Machine-learning estimates, not calculations

estimated r²SCAN+rVV10 run on tetragonal Hf2Ge(112) on a cubic CuCl(110) substrate (remark: this method failed a lab check: work of separation) finished: work of separation W_sep = 2.43 J/m²
estimated r²SCAN+rVV10 run on Sb(0001)/rhombohedral perovskite-structured LaAlO3(11−20) interface (remark: this method failed a lab check: a work of adhesion's change between two substrates) finished: work of separation W_sep = 0.38 J/m²
estimated r²SCAN+rVV10 run on α-Ta(100) on a trigonal SiO2(10-11) substrate (remark: this method failed a lab check: work of separation) finished: work of separation W_sep = 3.18 J/m²
estimated r²SCAN+rVV10 run on cubic YH2(111) on a hexagonal TaB2(10-11) substrate finished: work of separation W_sep = 2.03 J/m²
estimated r²SCAN+rVV10 run on Cmmm Ta5B6(111) on P63mc BeO(10-10) (remark: this method failed a lab check: work of separation) finished: work of separation W_sep = 1.51 J/m²
estimated r²SCAN+rVV10 run on Pd(111)/fluorite-structured CdF2(110) interface (remark: this method failed a lab check: a work of adhesion's change between two substrates) finished: work of separation W_sep = 1.1 J/m²
estimated r²SCAN+rVV10 run on Fm-3m DyH2(110) on Pm-3m SrTl(100) finished: work of separation W_sep = 1.13 J/m²
estimated r²SCAN+rVV10 run on tetragonal Ti2N(210) on a cubic NaBr(100) substrate (remark: this method failed a lab check: work of separation) finished: work of separation W_sep = 0.57 J/m²